Estimates for ideal, clean interfaces

Zr(0001) on Si2N2O(010) (sinoite structure) by ML-estimated r2SCAN+rVV10 (remark: this method failed its lab check) → W_sep 3.14 J m⁻²
cubic ZrRh₃(100) deposited on tetragonal CuAlS₂(110) by ML-estimated r2SCAN+rVV10 (remark: this method failed a lab check: work of separation) → W_sep 2.13 J m⁻²
orthorhombic perovskite-structured LaScO₃(010)/Ca(001) interface by ML-estimated r2SCAN+rVV10 (remark: this method failed a lab check: a work of adhesion's change between two substrates) → W_sep 1.72 J m⁻²
tetragonal V₃B₂(100) deposited on cubic NaBr(110) by ML-estimated r2SCAN+rVV10 (remark: this method failed a lab check: work of separation) → W_sep 1.2 J m⁻²
tetragonal ThOTe(001) deposited on tetragonal PbF₄(001) by ML-estimated r2SCAN+rVV10 → W_sep 1.58 J m⁻²
rhombohedral Ni₃S₂(10-11) deposited on cubic MgSe₂(100) by ML-estimated r2SCAN+rVV10 (remark: this method failed a lab check: work of separation) → W_sep 0.57 J m⁻²
I4/mcm Mo5Si3(101) on R-3m PdCoO2(0001) by ML-estimated r2SCAN+rVV10 → W_sep 5.44 J m⁻²
hexagonal Pd₂Ge(11-21) deposited on cubic ScPt₃(111) by ML-estimated r2SCAN+rVV10 → W_sep 3.26 J m⁻²
P21/c Ba3P14(010) on Pnma GdScO3(100) by ML-estimated r2SCAN+rVV10 → W_sep 0.67 J m⁻²
tetragonal AgInSe₂(110) deposited on tetragonal Cu₂CdSiTe₄(110) by ML-estimated r2SCAN+rVV10 → W_sep 0.67 J m⁻²
P-421m BaSe3(100) on R-3 ZnPdF6(0001) by ML-estimated r2SCAN+rVV10 → W_sep 1.61 J m⁻²
rock-salt TbN(100) deposited on rhombohedral IrF₃(10-14) by ML-estimated r2SCAN+rVV10 → W_sep 3.27 J m⁻²
R32 Ni3S2(10-11) on P63/mmc AuSn(10-10) by ML-estimated r2SCAN+rVV10 → W_sep 1.05 J m⁻²
fluorite-structured SrF₂(110)/Be(0001) interface by ML-estimated r2SCAN+rVV10 (remark: this method failed a lab check: a work of adhesion's change between two substrates) → W_sep 0.31 J m⁻²
tetragonal WSi₂(110) deposited on tetragonal YSi₂(103) by ML-estimated r2SCAN+rVV10 → W_sep 2.41 J m⁻²
orthorhombic KNbO₃(010) deposited on monoclinic LaTaO₄(100) by ML-estimated r2SCAN+rVV10 → W_sep 1.21 J m⁻²
cubic Ir(110) deposited on monoclinic HfS₃(001) by ML-estimated r2SCAN+rVV10 (remark: this method failed a lab check: work of separation) → W_sep 1.83 J m⁻²
monoclinic Ni₃Sn₄(20-1) deposited on tetragonal Ag₂BaGeS₄(100) by ML-estimated r2SCAN+rVV10 (remark: this method failed a lab check: work of separation) → W_sep 0.93 J m⁻²
orthorhombic SrZrO₃(010) deposited on cubic Rb₂O(111) by ML-estimated r2SCAN+rVV10 → W_sep 1.32 J m⁻²
WC-type MoP(10-10) deposited on trigonal GeO₂(10-11) by ML-estimated r2SCAN+rVV10 (remark: this method failed a lab check: work of separation) → W_sep 1.29 J m⁻²
monoclinic TaTe₂(20-1) deposited on tetragonal Hf₂Ge(112) by ML-estimated r2SCAN+rVV10 → W_sep 1.71 J m⁻²
orthorhombic CrB(010) deposited on β-BeO₂H₂(001) by ML-estimated r2SCAN+rVV10 (remark: this method failed a lab check: work of separation) → W_sep 0.81 J m⁻²
Zr(0001) on MgF2(101) (rutile structure) by ML-estimated r2SCAN+rVV10 (remark: this method failed a lab check: a work of adhesion's change between two substrates) → W_sep 1.17 J m⁻²
cubic CdTe(100) deposited on hexagonal MoS₂(0001) by ML-estimated r2SCAN+rVV10 → W_sep 0.25 J m⁻²
hexagonal VB₂(10-11) deposited on β-Mo₂N(100) by ML-estimated r2SCAN+rVV10 → W_sep 3.15 J m⁻²
hexagonal SrAg₅(0001) deposited on M'-GdTaO₄(001) by ML-estimated r2SCAN+rVV10 (remark: this method failed a lab check: work of separation) → W_sep 1.25 J m⁻²
orthorhombic CoGe₂(110) deposited on trigonal Ti₂O(01-11) by ML-estimated r2SCAN+rVV10 → W_sep 3.45 J m⁻²
Cmcm ZrSi2(010) on Fd-3m C(110) by ML-estimated r2SCAN+rVV10 (remark: this method failed a lab check: work of separation) → W_sep 4.44 J m⁻²
monoclinic CoGe(100) deposited on columbite MgNb₂O₆(110) by ML-estimated r2SCAN+rVV10 (remark: this method failed a lab check: work of separation) → W_sep 0.98 J m⁻²
Mn5Si3-structured Ti₅Si₃(10−10)/CoAl(110) interface by ML-estimated r2SCAN+rVV10 (remark: this method has passed no lab check, and failed one on pairs that react) → W_sep 4.09 J m⁻²
cubic MgPd(100) deposited on cubic HfB₁₂(111) by ML-estimated r2SCAN+rVV10 → W_sep 3.55 J m⁻²
cubic ScAl₃(100) deposited on fluorite-type PrH₂(111) by ML-estimated r2SCAN+rVV10 → W_sep 1.48 J m⁻²